Neural-network predictions for real and hypothetical materials (not calculations):

CoMgSn (Pnma), (101) surface; ML-DFT-r2SCAN; work function Φ 3.76 eV
PdZrGe(001) surface (C2); ML-DFT-r2SCAN; work function Φ 4.08 eV
V4Cr3Tc(0001) surface (R-3m); ML-DFT-r2SCAN; work function Φ 3.85 eV
HfFeRh2(110) surface (P4/mmm); ML-DFT-r2SCAN; work function Φ 4.23 eV